Surrogate-model predictions for materials that may not exist (not first-principles results):

C2H8CuMoN2O4 (#14) by ML-r2SCAN and r2SCAN+rVV10 => static permittivity 5.5
MoC(11-20) deposited on Nb2O5(111) by ML-r2SCAN+rVV10 (remark: this method failed a lab check) => work of separation 2.0 J/m²
hafnium nickel palladium selenide (Hf3Ni3Pd5Se16) (#25) by ML-vdW-DF3-opt2 => estimated band gap 0.0 eV
amorphous In57Bi23Si20 oxide by ML-r²SCAN (remark: a learned potential made the glass) => static dielectric constant 16
junction between β-Ga1.75Al0.25O3 and β-Ga2O3, (010) orientation, at the in-plane lattice constant of β-Al1.25Ga0.75O3 by an ML model of a dielectric-dependent hybrid + spin-orbit coupling (remark: this method failed a lab check) => hole barrier from the first layer into the second 0.0 eV
AuSiSe3 in bilayer form by ML-r2SCAN+rVV10 (remark: this method failed a lab check) => work of separation 0.29 J/m²
crystalline W3AlN4 in contact with HfSiO4 by ML-r²SCAN (remark: a learned potential made the glass; this method failed a lab check) => effective work function 4.5 eV
beryllium thallium sulfide (BeTl4S7) (#18) by ML-DD-RSH-CAM => estimated band gap 1.3 eV